Task: estimate the ML-DFT (r2SCAN) result for Sc2RhSi2 (P4/mbm).
Answer: ΔEf -1.03 eV/atom